Estimates for ideal, clean interfaces

tetragonal YSi2(001)/tetragonal Th2N2Te(101) by estimated r²SCAN+rVV10 (remark: this method failed a lab check: work of separation) => ideal work of separation 1.23 J m⁻²
hexagonal Hf3Al3C5(0001)/cubic ZrC(100) by estimated r²SCAN+rVV10 => ideal work of separation 2.5 J m⁻²
rhombohedral Y2C(10-14)/orthorhombic MoP2(010) by estimated r²SCAN+rVV10 => ideal work of separation 2.14 J m⁻²
tetragonal Ta2Ni(211)/tetragonal WB(112) by estimated r²SCAN+rVV10 => ideal work of separation 5.68 J m⁻²